crystal	space group	case	theory	remark	result
F11OV3	P2_1	-	ML-r²SCAN+U	-	incompressibility 19.3 GPa
interface of β-Al1.25In0.25Ga0.5O3 with β-Al1.5In0.25Ga0.25O3 on β-Al0.25Ga1.75O3(−201)	-	-	an ML model of a dielectric-dependent hybrid + spin-orbit coupling	this method failed a lab check	valence band offset E_v(β-Al1.25In0.25Ga0.5O3) − E_v(β-Al1.5In0.25Ga0.25O3) 0.07 eV
Fm-3m Li2S(110) on R-3m KLaO2(10-14)	-	-	ML-r²SCAN+rVV10 with HSE06 band edges	-	valence band offset E_v(Li2S) − E_v(KLaO2) 0.40 eV
amorphous Ga30In31Zn29Sn10 oxide	-	-	ML-r²SCAN+rVV10	a learned potential made the glass	dens. 6.07 g cm⁻³
orthorhombic LaGaO3(001)/orthorhombic Ni3B(011)	-	-	ML-r²SCAN+rVV10	this method failed a lab check	work of separation 2.19 J/m2
NbSiP	P4/nmm	(100) surface	ML-r2SCAN	-	specific surface energy 2.10 J/m2
elemental magnesium (Mg)	I4/mmm	single manganese impurity atom	ML-r2SCAN	-	solution energy relative to the elemental solute 0.38 eV
amorphous Zr93Hf7 oxynitride with 20% N	-	-	ML-r2SCAN	a learned potential made the glass	static k value 26.6
Ba2Ca2OSbTa	I4mm	-	ML-r²SCAN+rVV10	without LO-TO splitting	highest phonon wavenumber at q = 0 (without LO–TO splitting) 343 cm⁻¹
Ag10Cs5S18Sr6Y3 (31-1) surface	C2/m	from the bulk band edges	ML-r2SCAN	-	ionization energy 4.22 eV
Mn3Pd on an a-Al2O3 substrate	-	-	ML-r2SCAN	a learned potential made the glass; this method failed a lab check	effective workfunction Φ_eff 4.46 eV
CuHfRbS3	P2_1/m	-	ML-r2SCAN	-	Tr(κ_L)/3 of the isotopically pure material at 300 K (BTE, r2SCAN functional) 2.02 W/mK
LuGa3O6	P21/c	(101) surface	ML-r2SCAN	-	ionization energy 6.85 eV
C3H5LiO2SMg	P2_12_12_1	-	ML-r²SCAN+rVV10	without LO-TO splitting	highest phonon wavenumber at q = 0 (without LO–TO splitting) 3231 cm⁻¹
LaP2S6Tl (011) surface	P2_1/c	-	ML-r2SCAN	-	ionization energy 6.01 eV
melt-quenched amorphous tin phosphorus oxide (P/(Sn+P) = 0.41)	-	-	ML-r²SCAN+rVV10	a learned potential made the glass	ΔE_f -1.99 eV atom⁻¹